Learned estimates of DFT results for real and hypothetical materials.

crystal & symmetry & case & theory & remark & result \\
\hline
a-Ge0.17Si0.23Te0.43Se0.17 & - & - & ML-r2SCAN+rVV10 & a learned potential made the glass & mean coordination 2.8 \\
BaAgLaTe3 (001) & P2_1/m, #11 & - & ML-r2SCAN+rVV10 & - & estimated gap at face 0.94 eV \\
CaZn3Te4 & I-42m, #121 & - & ML-DFT (r2SCAN) & - & size of hydrostatic d 0.00 pC/N \\
Rh2Cu3 & I4_1/acd, #142 & - & ML-DFT (r2SCAN) & - & resistivity times mean free path along best axis 8.0 ×10⁻¹⁶ Ω m² \\
Cd6Se5S & C2/m & - & ML-DFT (r2SCAN) & - & ionic permittivity 20.9 \\
PrCuIn5 & P4/mmm, #123 & - & ML-DFT (r2SCAN) & - & interband ε2 (1.25 eV) 36.6 \\
NiCu4Zn & Cmmm, #65 & - & ML-DFT (r2SCAN) & - & mean sound speed 2.85 km/s \\
SrMg2TeO6 & R3, #146 & - & ML-DFT (r2SCAN) & - & hole mass (along c) 8.6 m_e \\
Cs8AgGeO2 & P21 & - & ML-r2SCAN+rVV10 & - & states at the Fermi level 0.288 per eV per atom \\
ordered CdSe0.25S0.75 & R3m, #160 & Rh on the Cd site, at the chemical potential limit most favorable to the defect & ML-r2SCAN+rVV10 with HSE06 band edges & further charges may be stable & formation energy with Fermi level at valence band top (charge +2) 1.11 eV \\
MgCoTi(PTe4)3 & P2/c, #13 & - & ML-r2SCAN+U & - & elastic constant (C12) 13 GPa \\
NiSn14Sb7Pd49Pt & R3m & - & ML-DFT (r2SCAN) & - & states at the Fermi level 0.297 per eV per atom \\
BaAc16MgGa14O48 & Cmcm & - & ML-DFT (PBEsol) & - & volume 12.6 Å³ per atom \\
Sc2RuIr3Si4 & P-4m2, #115 & - & ML-DFT (r2SCAN) & - & estimated band gap with spin-orbit coupling 0.00 eV \\
ordered Rb3OBr0.5Cl0.5 & Cmmm, #65 & - & ML-r2SCAN+rVV10 shifted to the HSE06 gap & - & refractive index at 589 nm 1.74 \\
ordered Hg0.5Zn0.5SiAs2 (211) & I-4, #82 & - & ML-DFT (r2SCAN) & - & estimated gap at face 0.75 eV \\
MgZrTi2N4 & P4/mmm, #123 & - & ML-DFT (r2SCAN) & - & elastic constant (C11) 503 GPa \\
Ta2PAl3 & P6_3/mmc, #194 & - & ML-DFT (r2SCAN) & - & longitudinal sound speed 6.05 km/s \\
CoAlTeO6 & P4_2nm, #102 & - & ML-r2SCAN+U & - & zero point energy 87 meV/atom \\
YFe6Sb3 & I4/mcm, #140 & - & ML-r2SCAN+rVV10 & - & daylight through a 10 nm film 27.6 % \\
LiHoW2O8 & P2/c & - & ML-r2SCAN shifted to the HSE06 gap & - & birefringence at long wavelengths 0.092 \\
ZrTa4Ti2Al12Mo2 & I4/mmm, #139 & - & ML-DFT (r2SCAN) & - & mean sound speed 4.12 km/s \\
C4H20FO4Sb & I4_1/a, #88 & - & ML-r2SCAN + spin-orbit coupling & - & conduction spin splitting 0.0 meV \\
LaScPd6 & P4/mmm, #123 & - & ML-DFT (r2SCAN) & - & universal anisotropy index 0.219 \\
La3LuNi4O8 & P1, #1 & - & ML-r2SCAN+U & - & distance to the next conduction band of its spin 0.14 eV \\
MnCuC & Pnma, #62 & - & ML-DFT (r2SCAN) & probably metallic, and in good metals electrons carry most of the heat & minimum lattice thermal conductivity 1.43 W/(m K) \\
MgSc2Te4 & P2_1/m, #11 & - & ML-r2SCAN+rVV10 & - & gap slope with pressure -75 meV/GPa \\
Ta5As4 & I4/m & - & ML-DFT (r2SCAN) & - & interband ε2 (1.25 eV) 27.2 \\
cubic SnTe(100) on top of cubic BaSnO3(110) & - & - & ML-r2SCAN+rVV10 & - & interface dipole -0.18 eV \\
CrMg3P4 & Pca2_1, #29 & - & ML-r2SCAN+rVV10 & - & largest atomic moment 2.97 μB \\
MgBe6Te4S3 & R3m, #160 & - & ML-r2SCAN + spin-orbit coupling & - & conduction spin splitting 0.0 meV \\
GaSc3HfSe8 & R3m, #160 & - & ML-DFT (r2SCAN) & - & cohesive energy 4.77 eV/atom \\